compound; symmetry; theory; result
CaPtAl2; Cmcm, orthorhombic; ML-DFT (r2SCAN); cohesive energy with spin-orbit coupling 4.53 eV/atom
Ba3La3Cu4Pd8; P4/nmm; ML-DFT (r2SCAN); unscreened plasma energy of free electrons 2.69 eV